Properties predicted by machine learning for real and hypothetical materials:

With ML-DFT-r2SCAN, we obtain for a (211)-oriented FeV8 surface [No. 139] a WF of 3.94 eV.